Calculated results with some random noise added

Calculations on Zr on Hf's site next to interstitial Cu in monoclinic HfO2 (space group P21/c) with approximate HSE06 yield a (+2/+3) level relative to the valence band maximum of 0.46 eV.